These calculated values have been blurred a little, so none is exact.

The segregation energy per defect that approximate r2SCAN assigns to the (202̄1) grain boundary of Ru interstitially co-doped with C at site 1 and O at site 2 is -1.5 eV.
The approximate r2SCAN result for the segregation energy at the deepest site of the Mo impurity in HCP Co at T = 450 K is -0.33 eV.
With approximate r2SCAN, the segregation energy (from the interior of AlAs) for the AlAs/GaAs(001) heterojunction with an interfacial P_As defect (0.78×10¹⁴ cm⁻²) is -0.07 eV.
We consider As on C's site next to P on C's site in C (Fd-3m) (remark: As_C–P_C(0) has rearranged away from the named sites; the host may rearrange around As_C–P_C(0)), for which the approximate HSE06 metastable transition level above valence band (+1/0) is 2.56 eV.
Approximate HSE06 + spin-orbit coupling hole barrier from the first layer into the second for Si0.5Ge0.5/Si0.8125Ge0.0625Sn0.125 on Ge(001): 0.28 eV.
System: the Zr-S pair (ZrSi–SO) in α-quartz silicon dioxide (P3₂21, #154) (remark: some electrons of S_O–Zr_Si(-2) may be the host's own); functional: approximate PBE0; transition level above valence band (-1/-2): 7.5 eV.
For the migration barrier (in all three dimensions) of the Ca–vacancy pair moving on the B sublattice in zinc-blende boron monoarsenide (q=-4) (remark: The guest and the vacancy have formal charges of one sign, so they may repel, and be kept together only by the definition; The r2SCAN search in 216 sites also met a path whose top is at only about 3.2 eV), approximate r2SCAN yields 3.39 eV.
Note on Sr on Hf's site next to Zr on Hf's site in monoclinic HfO2 (P21/c): transition level above valence band (0/-1) with approximate PBE0 is 1.06 eV.
In the case of a (11-21) grain boundary in Ru with O in hole 2, the segregation energy per defect from approximate r2SCAN (VASP, on a learned potential's structure, cutoff ev: 450, mesh ang: 32, semicore: True) is -0.55 eV.
The short answer is that the approximate r2SCAN metastable transition level above valence band (+2/+1) for the Nb-N pair (NbHf–NO) in m-hafnium dioxide is 0.1 eV.
Estimated binding energy (positive if they attract) (between neutral defects) for the H-N pair (Hᵢ–N_O) in cubic yttrium(III) oxide (approximate HSE06): 4.43 eV.
We report the approximate r2SCAN segregation energy per defect for the second form of the Σ = 27 (115) CSL boundary in copper with sulfur inserted in cavity no. 1 as about 0.2 eV.
Method: approximate HSE06 + spin-orbit coupling; property: hole barrier from the first layer into the second; structure: In0.0625Al0.9375N/GaN on GaN(0001) (remark: this method failed a lab check: barrier for holes); value: about -0.8 eV.
